Learned estimates of DFT results for real and hypothetical materials (not first-principles results).

- R-3c Al2O3 (01-12)/P2/c ZnWO4 (110) heterojunction, fit 2: ML-r2SCAN+rVV10 with HSE06 band edges valence-band edge of the film above that of the substrate 0.05 eV
- Pmmm KAuO2 (001)/P4/nmm AsOBr (001) heterojunction, fit 2: ML-r2SCAN+rVV10 with HSE06 band edges valence-band edge of the film above that of the substrate 1.72 eV
- C2/c LaNbO4 (110)/R-3 Te4O9 (0001) heterojunction: ML-r2SCAN+rVV10 with HSE06 band edges valence-band edge of the film above that of the substrate 0.79 eV
- P21/c La2Si2O7 (011)/Pcca BiGaO3 (001) heterojunction: ML-r2SCAN+rVV10 with HSE06 band edges valence-band edge of the film above that of the substrate -0.34 eV